Estimated by a model fitted to DFT

Formula; Method; Remark; Result
Pm-3m BaNbO3(110) on P63/m Ti3Se4(10-10); ML-estimated r2SCAN+rVV10; -; work of separation per unit area 1.43 J/m2
AlP(100) [F-43m] with a CoPt(001) [P4/mmm] overlayer; ML-estimated r2SCAN+rVV10; this method failed a lab check: work of separation; work of separation per unit area 3.65 J/m2
P42/mnm TaO2(110) on Pnma PtSi(100); ML-estimated r2SCAN+rVV10; -; work of separation per unit area 1.68 J/m2
MoC(10-10) [P-6m2] with a TaN(10-11) [P-6m2] overlayer; ML-estimated r2SCAN+rVV10; -; work of separation per unit area 5.15 J/m2
CuAl(001) [C2/m] with a TaMoN(001) [P4/nmm] overlayer; ML-estimated r2SCAN+rVV10; -; work of separation per unit area 1.74 J/m2
GeSe(100) [Pnma] with a HgIn(01-12) [R-3m] overlayer; ML-estimated r2SCAN+rVV10; this method failed a lab check: work of separation; work of separation per unit area 0.62 J/m2
Sr(111) on BaSO4(100) (baryte structure); ML-estimated r2SCAN+rVV10; this method failed a lab check: a work of adhesion's change between two substrates; interface separation energy 0.98 J/m2
Fm-3m Li2S(111) on Fm-3m RaF2(111); ML-estimated r2SCAN+rVV10; -; work of separation per unit area 0.56 J/m2
ZnO(0001)B [P6_3mc] with a LaTe(100) [Fm-3m] overlayer; ML-estimated r2SCAN+rVV10; this method failed a lab check: work of separation; work of separation per unit area 2.31 J/m2
CoSi2(111) [Fm-3m] with a NbTe2(20-1) [C2/m] overlayer; ML-estimated r2SCAN+rVV10; -; work of separation per unit area 0.76 J/m2
Ba3In2O6(001) [I4/mmm] with an InAs(100) [F-43m] overlayer; ML-estimated r2SCAN+rVV10; -; work of separation per unit area 0.9 J/m2
HfS2(0001) [P-3m1] with a Pt3Ge2(001) [Pnma] overlayer; ML-estimated r2SCAN+rVV10; this method failed a lab check: work of separation; work of separation per unit area 0.34 J/m2
Al(111) on TaN-ended TaN(11−21) (ε-TaN structure); ML-estimated r2SCAN+rVV10; this method has passed no lab check, and failed one on pairs that react; interface separation energy 2.5 J/m2
Cu2SiS3(010) [Cc] with a Sr2SnS4(100) [Ama2] overlayer; ML-estimated r2SCAN+rVV10; -; work of separation per unit area 0.45 J/m2
HfSiO4(100) [I4_1/amd] with a Hf2S(0001) [P6_3/mmc] overlayer; ML-estimated r2SCAN+rVV10; this method failed a lab check: work of separation; work of separation per unit area 1.98 J/m2
P4/mmm TiAlN2(001) [rock salt (100)] on Pnma SrCO3(100); ML-estimated r2SCAN+rVV10; this method failed a lab check: work of separation; work of separation per unit area 1.14 J/m2